Approximate values from a learned model for materials that may not exist.

Within ML-r²SCAN+rVV10 with HSE06 band edges, 1L h-BN on an Ag(110) electrode (remark: this method failed a lab check) is found to have a φ$_{Bn}$ of 2.31 eV.

Within ML-r²SCAN+rVV10 with HSE06 band edges, 1L PtSe$_2$ on a Pd(111) electrode (remark: this method failed a lab check) is found to have a φ$_{Bn}$ of 1.15 eV.

1L Bi$_2$Te$_3$ on a Rh(111) electrode was studied in ML-r²SCAN+rVV10 with HSE06 band edges (remark: this method failed a lab check), where its φ$_{Bn}$ equals -0.59 eV.

Within ML-r²SCAN+rVV10 with HSE06 band edges, 1L PtTe$_2$ on an IrO$_2$(110) electrode (remark: this method failed a lab check) is found to have a φ$_{Bn}$ of 0.81 eV.